Estimates for ideal, clean interfaces

BeAl2O4 (100) (Pnma)/MgB4 (001) (Pnma) was studied in ML-r2SCAN+rVV10, where its work of separation equals 2.8 J/m².